Estimated by a model fitted to DFT

[ML-predicted HSE06] α-quartz SiO2, Te at an O site paired with an extra, interstitial N atom: binding energy (positive if they attract) (Te_O(0) + N_i(+1) → Te_O–N_i(+1)) = 1.83 eV
[estimated HSE06] cubic Sc2O3 (Ia-3), Fe at a site normally held by Sc adjacent to a single O vacancy: energy lowering upon pairing, Fe_Sc(+1) + v_O(+2) → Fe_Sc–v_O(+3) = -0.15 eV
[estimated HSE06] polar orthorhombic HfO2, Br on O's site next to K on Hf's site: binding energy with pair and constituents neutral = 5.69 eV
[ML-HSE06] germanium, extra N atom between lattice sites with Au at a site normally held by Ge as its nearest neighbour: energy released by the reaction Au_Ge(-1) + N_i(+1) → Au_Ge–N_i(0) = 1.16 eV
[surrogate HSE06] tungstenite (WS2) (P63/mmc), B on W's site next to Sc on W's site: binding energy (positive if they attract) (between neutral defects) = 0.79 eV
[ML-estimated HSE06] zinc-blende BAs, F on As's site next to Nb on B's site: association energy for F_As(-2) + Nb_B(0) → F_As–Nb_B(-2) = 2.63 eV
[ML-estimated HSE] wurtzite GaN (P63mc), Te on N's site next to interstitial vanadium (V, which isn't a vacancy): binding energy (positive if they attract) (Te_N(+1) + vanadium_i(+2) → Te_N–vanadium_i(+3)) = -0.76 eV
[surrogate HSE06] crystalline InGaZnO4, with Ga and Zn ordered in rows, As_Ga-Si_In pair: binding energy for E_F pinned at the conduction band's bottom = 0.18 eV
[ML-HSE06] SiGe, ordered as zinc blende (the real alloy is random), phosphorus atom occupying a silicon site paired with an extra, interstitial carbon atom: reaction energy gain for P_Si(+1) + C_i(0) → P_Si–C_i(+1) = 0.38 eV
[ML-estimated HSE06] molybdenite (MoS2) (P63/mmc), Se in place of one S atom next to Zn at a Mo site: binding energy (positive if they attract) (Se_S(0) + Zn_Mo(-3) → Se_S–Zn_Mo(-3)) = 0.02 eV
[ML-predicted HSE06] zinc-blende GaAs, In on Ga's site next to interstitial Be: fixed-charge binding energy for In_Ga(0) + Be_i(0) → In_Ga–Be_i(0) = 0.1 eV
[ML-predicted HSE06] HfZrO4 (Pc), nearest-neighbour pair of a single W atom replacing Hf and the O monovacancy, an ordered alloy: binding energy for all-neutral constituents = 0.77 eV